Surrogate-model predictions

{"compound": "CoB(001) grown on NaBr(100)", "method": "ML-predicted r2SCAN+rVV10", "remark": "this method failed a lab check: work of separation", "ideal work of separation [J/m²]": 0.54}